Surrogate-model predictions

- cubic Y2O3 (Ia-3), C on O's site next to La on Y's site: ML-hybrid DFT (HSE06) association energy (> 0 is attractive) for (C_O-La_Y)[4+] formed from C_O[4+] + La_Y[0] 0.27 eV
- α-quartz SiO2 (P3221), As on Si's site next to B on Si's site: ML-estimated hybrid DFT (HSE06) association energy (> 0 is attractive) for (As_Si-B_Si)[2−] formed from As_Si[−] + B_Si[−] -0.58 eV
- tetragonal SrTiO3 (I4/mcm), rhenium atom occupying a strontium lattice site neighboring a silicon atom occupying a strontium lattice site: ML-estimated hybrid DFT (HSE06) association energy (> 0 is attractive) for Fermi level in the middle of the gap 0.24 eV
- theta-Al2O3, potassium atom occupying an aluminum lattice site neighboring a silicon atom occupying an aluminum lattice site: estimated hybrid DFT (HSE06) association energy (> 0 is attractive) for (K_Al-Si_Al)[2+] formed from K_Al[+] + Si_Al[+] 0.17 eV
- B1 MgO, interstitial iron atom neighboring an interstitial potassium atom: estimated hybrid DFT (HSE06) association energy (> 0 is attractive) for neutral defects 0.31 eV
- B3 AlAs, nitrogen atom occupying an arsenic lattice site neighboring a tellurium atom occupying an arsenic lattice site: estimated hybrid DFT (HSE06) association energy (> 0 is attractive) for (N_As-Te_As)[−] formed from N_As[0] + Te_As[+] + 2 e⁻ 0.15 eV
- zinc-blende CdTe (F-43m), bromine atom occupying a tellurium lattice site neighboring a titanium atom occupying a cadmium lattice site: surrogate hybrid DFT (HSE06) association energy (> 0 is attractive) for Fermi level at the conduction band minimum 0.35 eV
- monoclinic ZrO2, yttrium atom occupying a zirconium lattice site neighboring an interstitial nickel atom: ML-predicted hybrid DFT (HSE06) association energy (> 0 is attractive) for (Y_Zr-Ni_i)[0] formed from Y_Zr[−] + Ni_i[+] 0.4 eV
- monoclinic HfO2, beryllium atom occupying a hafnium lattice site neighboring a nitrogen atom occupying an oxygen lattice site: estimated hybrid DFT (HSE06) association energy (> 0 is attractive) for (Be_Hf-N_O)[3−] formed from Be_Hf[2−] + N_O[−] -0.58 eV
- 3C-SiC (F-43m), manganese atom occupying a silicon lattice site neighboring a titanium atom occupying a carbon lattice site: surrogate hybrid DFT (HSE06) association energy (> 0 is attractive) for (Mn_Si-Ti_C)[+] formed from Mn_Si[+] + Ti_C[0] 1.2 eV
- BN (F-43m), P on N's site next to interstitial Be: surrogate hybrid DFT (HSE06) association energy (> 0 is attractive) for Fermi level at the conduction band minimum 0.54 eV
- HfSiO4 (I41/amd), K on Si's site next to a vacancy of O: ML-hybrid DFT (HSE06) association energy (> 0 is attractive) for (K_Si-Vac_O)[−] formed from K_Si[3−] + Vac_O[2+] 5.72 eV
- diamond cubic Si (Fd-3m), phosphorus substitutional neighboring an interstitial lithium atom: estimated hybrid DFT (HSE06) association energy (> 0 is attractive) for neutral defects -0.01 eV
- 2H-MoS2 (P63/mmc), Ag on Mo's site next to Re on Mo's site: ML-estimated hybrid DFT (HSE06) association energy (> 0 is attractive) for Fermi level in the middle of the gap 0.87 eV
- wurtzite GaN (P6_3mc), magnesium atom occupying a gallium lattice site neighboring an interstitial vanadium atom: ML-hybrid DFT (HSE06) association energy (> 0 is attractive) for neutral defects 3.69 eV
- HfZrO4 (Pc), Al on Hf's site next to Cu on Zr's site, an ordered alloy: estimated hybrid DFT (HSE06) association energy (> 0 is attractive) for (Al_Hf-Cu_Zr)[3−] formed from Al_Hf[−] + Cu_Zr[2−] 0.16 eV
- β-Ga2O3 (C2/m), C on O's site next to interstitial K: ML-predicted hybrid DFT (HSE06) association energy (> 0 is attractive) for (C_O-K_i)[−] formed from C_O[2−] + K_i[+] 1.1 eV
- monoclinic InGaZnO4 (indium gallium zinc oxide) (P2/m), aluminum atom occupying an indium lattice site neighboring a hafnium atom occupying a zinc lattice site, an ordered alloy: ML-estimated hybrid DFT (HSE06) association energy (> 0 is attractive) for Fermi level in the middle of the gap 0.14 eV
- C (Fd-3m), As on C's site next to vanadium (V, which isn't a vacancy) on C's site: ML-hybrid DFT (HSE06) association energy (> 0 is attractive) for (As_C-vanadium_C)[0] formed from As_C[+] + vanadium_C[−] 1.39 eV
- beta-Si3N4 (P6_3/m), silicon-on-nitrogen antisite neighboring a tin atom occupying a silicon lattice site: ML-predicted hybrid DFT (HSE06) association energy (> 0 is attractive) for Fermi level at the conduction band minimum 0.51 eV
- anatase TiO2, calcium atom occupying a titanium lattice site neighboring a titanium vacancy defect: estimated hybrid DFT (HSE06) association energy (> 0 is attractive) for (Ca_Ti-Vac_Ti)[2−] formed from Ca_Ti[2−] + Vac_Ti[0] 0.52 eV
- wurtzite BeO, interstitial chlorine atom neighboring an interstitial copper atom: estimated hybrid DFT (HSE06) association energy (> 0 is attractive) for neutral defects 3.55 eV
- sinoite (Si2N2O), chlorine atom occupying an oxygen lattice site neighboring an interstitial lithium atom: ML-predicted hybrid DFT (HSE06) association energy (> 0 is attractive) for (Cl_O-Li_i)[0] formed from Cl_O[−] + Li_i[+] 1.44 eV
- A-La2O3, bromine atom occupying an oxygen lattice site neighboring a germanium atom occupying a lanthanum lattice site: ML-estimated hybrid DFT (HSE06) association energy (> 0 is attractive) for Fermi level at the conduction band minimum 1.12 eV